Estimates, from a fitted model

For each compound: ML-estimated energy gap [eV]; ML-estimated T_m [K]
Ag2AlTe4: 0.72 870
Bi2S0.08Te2.92: 0.19 850
Sr2V2CuO8: 2.1 1600
AlAs0.3Sb0.7: 1.6 1400
BiCuOS0.79Se0.21: 1.0 1200
CaZrO0.34S2.66: 2.3 1600
AlInCoS4: 1.9 1400
Rb2Hg6Se7: 1.1 920
Ga0.026Sn0.2907Ge0.6783Mo0.005O2: 4.3 1600
LiCSN (R3m): 5.4 570
Ga0.05TePb0.95: 0.36 1100
LaH3NBr3: 5.0 720
NdMnTeO: 1.5 1800
Ba3NdSi2O9: 6.0 2100
CoAg2TeSe4: 0.74 800
LaSI: 3.5 1500